Estimated by a model fitted to DFT

Q: What does surrogate r2SCAN+rVV10 give for P-6m2 TaN(10-10) on Pm-3m YPd3(100)?
A: The interface separation energy is 2.84 J/m2.

Q: What does surrogate r2SCAN+rVV10 give for TiGe2 (010) on CaCd2As2 (0001) (remark: this method failed a lab check: work of separation)?
A: The interface separation energy is 0.93 J/m2.

Task: estimate the surrogate r2SCAN+rVV10 result for RuAl (100) on TiSe (10-10).
Answer: interface separation energy 4.09 J/m2

Task: estimate the surrogate r2SCAN+rVV10 result for SnO (001) on CaO (100).
Answer: interface separation energy 0.31 J/m2

Q: What does surrogate r2SCAN+rVV10 give for Pt2B (0001) on Ho2O2Se (0001) (remark: this method failed a lab check: work of separation)?
A: The interface separation energy is 1.22 J/m2.

Q: What does surrogate r2SCAN+rVV10 give for Pnma Sb2S3(100) on Fm-3m KI(100)?
A: The interface separation energy is 0.21 J/m2.

Q: What does surrogate r2SCAN+rVV10 give for I4/mmm NbPd3(101) on Pm-3m MgAu(111)?
A: The interface separation energy is 3.13 J/m2.

Q: What does surrogate r2SCAN+rVV10 give for ScS (100) on GdScO3 (100) (remark: this method failed a lab check: work of separation)?
A: The interface separation energy is 1.24 J/m2.

Task: estimate the surrogate r2SCAN+rVV10 result for Ag3AsS4 (010) on trigonal La2O3 (0001).
Answer: interface separation energy 0.66 J/m2

Task: estimate the surrogate r2SCAN+rVV10 result for IrAs3 (110) on Sc2Te3 (001).
Answer: interface separation energy 1.28 J/m2

Q: What does surrogate r2SCAN+rVV10 give for P4/mmm TiAl(101) on Pm-3m TbZn(111)?
A: The interface separation energy is 2.71 J/m2.

Task: estimate the surrogate r2SCAN+rVV10 result for Nb3S4 (10-10) on TaN (10-10) (P-6m2).
Answer: interface separation energy 1.61 J/m2

Task: estimate the surrogate r2SCAN+rVV10 result for P6/mmm VB2(10-11) on I4/mmm Pt2Si(101).
Answer: interface separation energy 2.45 J/m2

Task: estimate the surrogate r2SCAN+rVV10 result for I41/amd Sn(100) on P63mc MoN(10-10).
Answer: interface separation energy 1.48 J/m2

Task: estimate the surrogate r2SCAN+rVV10 result for ScB12 (110) on Cr (110).
Answer: interface separation energy 5.41 J/m2

Q: What does surrogate r2SCAN+rVV10 give for Pt (100) on CsCl (100) (remark: this method failed a lab check: work of separation)?
A: The interface separation energy is 0.82 J/m2.

Task: estimate the surrogate r2SCAN+rVV10 result for Fd-3m Fe3O4(110) on P-62m SrP(10-10) (remark: this method failed a lab check: work of separation).
Answer: interface separation energy 2.19 J/m2

Task: estimate the surrogate r2SCAN+rVV10 result for Ni3Si (110) on Nb5Si3 (100).
Answer: interface separation energy 5.1 J/m2

Task: estimate the surrogate r2SCAN+rVV10 result for YCo5 (0001) on RuAl (110).
Answer: interface separation energy 4.1 J/m2

Task: estimate the surrogate r2SCAN+rVV10 result for Au (100) on Ir (110).
Answer: interface separation energy 3.51 J/m2

Q: What does surrogate r2SCAN+rVV10 give for HfTe5 (010) on PtSn2 (111)?
A: The interface separation energy is 0.35 J/m2.

Task: estimate the surrogate r2SCAN+rVV10 result for PtSn (10-11) on Th2N2Te (103) (remark: this method failed a lab check: work of separation).
Answer: interface separation energy 1.52 J/m2

Task: estimate the surrogate r2SCAN+rVV10 result for BiOBr (001) on ZnGa2Se4 (100).
Answer: interface separation energy 0.17 J/m2

Task: estimate the surrogate r2SCAN+rVV10 result for Li2Se (111) on BaCu2Se2 (100).
Answer: interface separation energy 0.86 J/m2